| compound | symmetry | case | theory | result |
|---|---|---|---|---|
| ScCrO3 | Pnma | at 300 K | ML-r²SCAN+U | isotopically pure lattice thermal conductivity 6 W/(m K) |
| K4NiMo4O15 | P-3 | for T = 300 K | ML-r²SCAN+U | isotopically pure lattice thermal conductivity 0.9 W/(m K) |
| NbVCuO6 | P3m1 | at 300 K | ML-r2SCAN | isotopically pure lattice thermal conductivity 2.8 W/(m K) |
| CdZn2O3 | Cc | for T = 300 K | ML-r2SCAN | isotopically pure lattice thermal conductivity 11 W/(m K) |
| GdHfO2N | Pnma | at 300 K | ML-r2SCAN | isotopically pure lattice thermal conductivity 5 W/(m K) |
| Nd2Hf3O8Cl2 | Pbcn | for T = 300 K | ML-r2SCAN | isotopically pure lattice thermal conductivity 2.7 W/(m K) |
| Y2Se2S | R-3m | - | ML-r²SCAN+D4 | mean lattice thermal conductivity with one isotope of each element at 300 K by the Boltzmann equation in r2SCAN 5 W/(m K) |
| Ti4GeO10 | I41/a | for T = 300 K | ML-r²SCAN+U | isotopically pure lattice thermal conductivity 3 W/(m K) |
| Ba4Ca5As4P2 | C2/c | temperature: 300 | ML-r²SCAN+rVV10 | mean lattice thermal conductivity with one isotope of each element at 300 K by the Boltzmann equation in r2SCAN 1.2 W/(m K) |
| CaSnI4 | C2/m | - | ML-r²SCAN+rVV10 | mean lattice thermal conductivity with one isotope of each element at 300 K by the Boltzmann equation in r2SCAN 1.0 W/(m K) |
| CsBaMg2TlTe4 | P42mc | for T = 300 K | ML-r²SCAN+rVV10 | isotopically pure lattice thermal conductivity 0.6 W/(m K) |
| YZr2Nb4RhO15 | Cc | - | ML-r2SCAN | mean lattice thermal conductivity with one isotope of each element at 300 K by the Boltzmann equation in r2SCAN 2.4 W/(m K) |